Estimated by a model fitted to DFT

| Formula | Symmetry | Case | Method | Result |
|---|---|---|---|---|
| 4H-SiC | - | Te at a C site next to a N interstitial | estimated HSE06 | reaction energy gain for Te_C(+2) + N_i(+1) → Te_C–N_i(+3) -1.25 eV |
| c-Si | - | nearest-neighbour pair of the Fe interstitial and a single Si interstitial | estimated HSE06 | binding energy (attraction positive) for Fe_i(+1) + Si_i(0) → Fe_i–Si_i(+1) 1.25 eV |
| zinc-blende CdTe | - | Al on Cd's site next to interstitial Ni | ML-estimated HSE06 | reaction energy gain for Al_Cd(+1) + Ni_i(0) → Al_Cd–Ni_i(+1) 0.11 eV |
| zinc-blende GaAs | - | vacancy on the Ga site paired with a F interstitial | estimated HSE06 | binding energy at E_F = the valence band's top 1.27 eV |
| HfO2 | Pca21 | I substituting for O adjacent to Sr occupying one Hf site | ML-estimated HSE06 | energy released by the reaction I_O(+1) + Sr_Hf(-2) → I_O–Sr_Hf(-1) 0.93 eV |
| wurtzite GaN | - | Sn at a site normally held by Ga directly beside a single Na atom replacing Ga | ML-HSE06 | binding energy when E_F lies at mid-gap 0.91 eV |
| HfZrO4 | Pc | single Ge atom replacing Hf and Ta at a site normally held by Hf on neighbouring sites, an ordered alloy | ML-predicted HSE06 | binding energy of the complex formed via Ge_Hf(+1) + Ta_Hf(+1) → Ge_Hf–Ta_Hf(+2) 0.08 eV |
| SiGe, ordered as zinc blende (the real alloy is random) | - | zinc replacing a silicon atom beside tin on the germanium site | ML-predicted HSE06 | pair binding energy for a Fermi level at the conduction band's bottom -0.03 eV |
| wurtzite ZnO | P63mc | nearest-neighbor pair of a Cu interstitial and In at a Zn site | estimated HSE06 | pair binding energy for a Fermi level at the valence band's top -1.1 eV |
| monoclinic ZrO2 | - | nearest-neighbor pair of a vacancy on the Zr site and Sc at a Zr site | ML-HSE06 | fixed-charge binding energy (q = -2) 0.04 eV |
| β-Ga2O3 | - | substitutional F on the O site immediately neighbouring the Ga_i defect | ML-predicted HSE06 | complex binding energy for total charge 0 0.32 eV |
| fluorite CaF2 | - | first-neighbour pair formed by an extra O atom between lattice sites and substitutional C on the Ca site | ML-predicted HSE06 | charge-conserving binding energy for C_Ca(+3) + O_i(+1) → C_Ca–O_i(+4) 0.1 eV |
| wurtzite AlN | P63mc | W on Al's site next to Y on Al's site | estimated HSE06 | binding energy of the complex formed via W_Al(+3) + Y_Al(0) → W_Al–Y_Al(+3) 0.06 eV |
| C | Fd-3m | Be on C's site next to interstitial Ni | surrogate HSE06 | pair binding energy (Be_C(0) + Ni_i(+1) → Be_C–Ni_i(+1)) 3.6 eV |
| α-quartz SiO2 | - | As on Si's site next to interstitial Cu | ML-predicted HSE06 | pair binding energy (As_Si(-1) + Cu_i(+1) → As_Si–Cu_i(0)) 2.2 eV |
| hexagonal La2O3 | P-3m1 | empty La lattice site directly beside Ti at a site normally held by La | ML-predicted HSE06 | binding energy for Ti_La(+1) + v_La(0) → Ti_La–v_La(+1) 0.63 eV |